Surrogate-model predictions

estimated HSE06 predicts that a complex of Mg at the Si position and vanadium in an interstitial position in beta-Si3N4 has a binding energy for Fermi level in the middle of the gap (energy cost of separating the pair) of 2.44 eV.
ML-predicted HSE06 predicts that C on O's site next to interstitial Be in monoclinic HfO2 [P21/c] has a binding energy for (C(O)-Be(i)) (q = 0) from C(O) (q = -2) + Be(i) (q = +2) (energy cost of separating the pair) of 2.5 eV.
ML-HSE06 gives a complex of Si at the Al position and Mn in an interstitial position in sapphire (Al2O3) a binding energy for neutral defects (energy cost of separating the pair) of 2.04 eV.
estimated HSE06 predicts that a complex of Be at the Ga position and K at the Ga position in GaAs has a binding energy for (Be(Ga)-K(Ga)) (q = -1) from Be(Ga) (q = -1) + K(Ga) (q = 0) (energy cost of separating the pair) of 0.5 eV.
surrogate HSE06 predicts that a complex of I at the O position and I at the O position in sinoite (Si2N2O) has a binding energy for (I(O)-I(O)) (q = +2) from I(O) (q = +1) + I(O) (q = +1) (energy cost of separating the pair) of -0.39 eV.
estimated HSE06 predicts that a complex of Be at the In position and C in an interstitial position in bixbyite In2O3 has a binding energy for neutral defects (energy cost of separating the pair) of 3.73 eV.
ML-HSE06 gives a complex of S at the O position and Sr at the Zn position in ZnGaInO4 [#10] (ordered alloy structure) a binding energy for (S(O)-Sr(Zn)) (q = 0) from S(O) (q = 0) + Sr(Zn) (q = 0) (energy cost of separating the pair) of -0.02 eV.
estimated HSE06 predicts that a complex of F at the N position and Be in an interstitial position in GaN has a binding energy for Fermi level at the valence band maximum (energy cost of separating the pair) of -1.8 eV.
ML-HSE06 gives a complex of Li at the Zn position and a Zn interstitial in ZnO a binding energy for (Li(Zn)-Zn(i)) (q = +1) from Li(Zn) (q = -1) + Zn(i) (q = +2) (energy cost of separating the pair) of 2.31 eV.
ML-HSE06 gives a complex of As at the Zr position and a vacancy on the Zr sublattice in ZrHfO4 [#7] (ordered alloy structure) a binding energy for (As(Zr)-V(Zr)) (q = -5) from As(Zr) (q = -1) + V(Zr) (q = -4) (energy cost of separating the pair) of 0.01 eV.
estimated HSE06 predicts that a complex of Mg at the Al position and Sn at the Al position in AlN has a binding energy for (Mg(Al)-Sn(Al)) (q = 0) from Mg(Al) (q = -1) + Sn(Al) (q = +1) (energy cost of separating the pair) of 0.56 eV.
ML-estimated HSE06 predicts that a complex of C at the Ga position and Zr at the Ga position in beta-Ga2O3 [#12] has a binding energy for Fermi level at the host's own trapped hole's level (energy cost of separating the pair) of -0.14 eV.
estimated HSE06 gives a complex of substitutional Mg and substitutional Mg in Si a binding energy for (Mg(Si)-Mg(Si)) (q = -2) from Mg(Si) (q = -1) + Mg(Si) (q = -1) (energy cost of separating the pair) of 1.44 eV.
ML-predicted HSE06 gives a complex of Sn at the In position and Ta at the In position in InP a binding energy for (Sn(In)-Ta(In)) (q = +2) from Sn(In) (q = +1) + Ta(In) (q = +1) (energy cost of separating the pair) of -0.27 eV.
ML-estimated HSE06 gives Al on Zn's site next to a vacancy of Zn in ZnTe [F-43m] a binding energy for Fermi level at the valence band maximum (energy cost of separating the pair) of 0.25 eV.
ML-predicted HSE06 gives a complex of Ga at the Ti position and Hf at the Sr position in antiferrodistortive TiSrO3 a binding energy for neutral defects (energy cost of separating the pair) of 3.07 eV.
ML-predicted HSE06 predicts that Y on Si's site next to a vacancy of Si in HfSiO4 [I41/amd] has a binding energy for (Y(Si)-V(Si)) (q = -2) from Y(Si) (q = -1) + V(Si) (q = -1) (energy cost of separating the pair) of 0.7 eV.
ML-predicted HSE06 predicts that a complex of Li at the Si position and Se at the O position in quartz (SiO2) [#154] has a binding energy for neutral defects (energy cost of separating the pair) of 5.22 eV.
surrogate HSE06 gives a complex of Ca at the Zn position and Ni in an interstitial position in zincblende ZnS [#216] a binding energy for neutral defects (energy cost of separating the pair) of 0.16 eV.
surrogate HSE06 predicts that Be on B's site next to Ge on B's site in h-BN [P63/mmc] has a binding energy for Fermi level at the conduction band minimum (energy cost of separating the pair) of -0.38 eV.
surrogate HSE06 predicts that a complex of Hf at the Mg position and Zn at the Mg position in MgO has a binding energy for Fermi level at the conduction band minimum (energy cost of separating the pair) of 0.62 eV.
estimated HSE06 predicts that a complex of Cd at the Zr position and a vacancy on the Zr sublattice in monoclinic ZrO2 has a binding energy for neutral defects (energy cost of separating the pair) of 1.08 eV.
surrogate HSE06 gives a complex of substitutional Ga and Ni in an interstitial position in diamond (C) a binding energy for (Ga(C)-Ni(i)) (q = -1) from Ga(C) (q = -1) + Ni(i) (q = 0) (energy cost of separating the pair) of 0.54 eV.
ML-predicted HSE06 gives a complex of Bi at the C position and Mg at the Si position in 4H-SiC a binding energy for Fermi level at the conduction band minimum (energy cost of separating the pair) of 0.63 eV.